Estimates, from a fitted model

compound | ML-estimated formation enthalpy [eV/atom]
Ce3Ge3H4C | -0.66
OsIrO4 | -1.0
W3CoMgGd6O20 | -3.1
Ag0.97Sb0.03 | -0.01
KFe2O4 | -1.7
Ca2H3F | -1.5
CrZn5O8 | -1.8
zircon-type TiSiO4 | -3.2
NiS1.25Se0.08 | -0.44
K2RuO3 | -1.5
ZrSr2O4 | -3.5
ReVH4O4 | -1.3
Al3Ca | -0.28
GeH2SO5 | -1.4
AsFO | -1.7
BaK6 | -0.01
PrZnCl5 | -2.2
NdNaCs2I6 | -1.7
Ti0.95Sn0.05O2 | -3.2
Ho2LaHSO3 | -3.1
SrMgH4 | -0.45
SmPrH6 | -0.62
MoH2O2 | -1.1
CrIO | -1.5